Surrogate-model predictions

molybdenite (molybdenum disulphide) (P6<sub>3</sub>/mmc), Ta<sub>Mo</sub>-B<sub>Mo</sub> associate by estimated HSE06 → E<sub>bind</sub> for neutral defects (energy cost of separating the pair) 0.42 eV
beta-silicon nitride, Y<sub>Si</sub>-Y<sub>Si</sub> associate by surrogate HSE06 → E<sub>bind</sub> for E<sub>F</sub> at midgap (energy cost of separating the pair) -0.59 eV
ceria (cerium dioxide), Ta<sub>Ce</sub>-Mo<sub>Ce</sub> associate by ML-HSE06 (remark: shallow levels aren't counted) → acceptor ionization energy (0/-1) 3.2 eV
wurtzite AlN (P63mc), Hf on Al's site next to Mn on Al's site by estimated HSE06 → E<sub>bind</sub> for E<sub>F</sub> at midgap (energy cost of separating the pair) 0.75 eV
polar orthorhombic hafnia (Pca2<sub>1</sub>), Cu<sub>i</sub>-Na<sub>Hf</sub> associate by ML-estimated HSE06 → E<sub>bind</sub> for neutral defects (energy cost of separating the pair) 6.74 eV
4H-silicon carbide, H<sub>i</sub>-Ba<sub>C</sub> associate by estimated HSE06 (remark: shallow levels aren't counted) → transition level ε(+3/+2) measured from the VBM 0.33 eV
alpha-Al2O3 (R-3c), Ba on Al's site next to La on Al's site by surrogate HSE06 → E<sub>bind</sub> for Ba<sub>Al</sub>[0] + La<sub>Al</sub>[0] ⇌ (Ba<sub>Al</sub>-La<sub>Al</sub>)[0] (energy cost of separating the pair) 0.67 eV
alpha-quartz silica, Sc<sub>Si</sub>-S<sub>O</sub> associate by ML-predicted HSE06 → E<sub>bind</sub> for E<sub>F</sub> at the CBM (energy cost of separating the pair) 0.35 eV
cubic diamond (carbon), Sb<sub>C</sub>-H<sub>C</sub> associate by estimated HSE06 → E<sub>bind</sub> for H<sub>C</sub>[-1] + Sb<sub>C</sub>[+1] ⇌ (H<sub>C</sub>-Sb<sub>C</sub>)[0] (energy cost of separating the pair) 4.78 eV
baddeleyite (zirconium dioxide), Cl<sub>O</sub>-B<sub>Zr</sub> associate by surrogate HSE06 → E<sub>bind</sub> for B<sub>Zr</sub>[-1] + Cl<sub>O</sub>[0] ⇌ (B<sub>Zr</sub>-Cl<sub>O</sub>)[-1] (energy cost of separating the pair) 2.06 eV
GaSb (F-43m), Hf migration by the vacancy mechanism, zinc-blende, on Ga's site, paired with a vacancy of Ga, charge -2 by ML-estimated r2SCAN → migration barrier 1.9 eV
zincblende aluminum arsenide, interstitial P diffusion, q=+1 by ML-r2SCAN → migration barrier 0.87 eV